Machine-learning estimates, not calculations

Task: estimate the ML-estimated r2SCAN+rVV10 result for Pm-3n Nb3Te(111) on Fm-3m Ni(111).
Answer: work of separation 3.69 J/m²

Q: What does ML-estimated r2SCAN+rVV10 give for P4/nmm BiOI(001) on I4/mcm RbN3(112)?
A: The work of separation is 0.23 J/m².

Task: estimate the ML-estimated r2SCAN+rVV10 result for the hexagonal MoTe2(0001)/RbLuS2(10-11) interface.
Answer: work of separation 0.24 J/m²

Task: estimate the ML-estimated r2SCAN+rVV10 result for the Co2MnSn(100)/RbDyO2(0001) interface (remark: this method failed a lab check: work of separation).
Answer: work of separation 0.51 J/m²